Estimates, from a fitted model

Columns: ML-estimated lattice thermal conductivity [W/(m K)]; ML-estimated bulk modulus K [GPa]; ML-estimated Debye temperature [K]
Sb6CoPd [Im-3] = 2.35 80 238
YbMg2As2 [P-3m1] = 3.97 55 308
NbCuAl = 9.4 160 423
LaAl2Ge = 4.17 77 380
TiPPt2 = 2.49 210 239
Mn3P0.95Si0.05 = 5.4 110 427
FeNi0.99Sb6Pt0.01 = 2.74 80 256
Cs3InAs2 [P21/c] = 0.455 15 119
PbS0.8Se0.2 = 1.39 53 181
BiSnS3 = 1.37 39 209
Ru2N3 = 35.5 290 552
Nd6CoTe2 = 2.14 50 184
Bi2Cd2Yb [P-3m1] = 1.65 43 142
Sc0.77Zr0.23Al3 = 8.1 90 553
Cs2CdSnTe4 [I-42m] = 0.429 15 122
Zr0.95Ru0.05Mo2O8 = 1.96 63 361